Surrogate-model predictions

V$_{8}$N(110) (P4$_{2}$/mnm)/TaB$_{2}$(10-12) (P6/mmm) by ML-estimated r²SCAN+rVV10 → work of separation 6.2 J/m²
CoPt(001) (P4/mmm)/Na$_{3}$AgO$_{2}$(001) (Ibam) by ML-estimated r²SCAN+rVV10 (remark: this method failed a lab check: work of separation) → work of separation 0.7 J/m²
YSi$_{2}$(10-10) (P6/mmm)/LaCu$_{2}$(10-10) (P6/mmm) by ML-estimated r²SCAN+rVV10 → work of separation 2.8 J/m²
Ru(0001) (P6$_{3}$/mmc)/LiPd(0001) (P-6m2) by ML-estimated r²SCAN+rVV10 → work of separation 3.8 J/m²
Pm-3m ZrRu(111) on Pbcn Mo2C(010) by ML-estimated r²SCAN+rVV10 → work of separation 4.7 J/m²
YMg(111) (Pm-3m)/YZn(100) (Pm-3m) by ML-estimated r²SCAN+rVV10 → work of separation 2.4 J/m²
Ti$_{2}$InN(0001) (P6$_{3}$/mmc)/MnPt(001) (P4/mmm) by ML-estimated r²SCAN+rVV10 → work of separation 4.3 J/m²
TaN(11-20) (P-6m2)/TiGe$_{2}$(001) (Fddd) by ML-estimated r²SCAN+rVV10 → work of separation 3.3 J/m²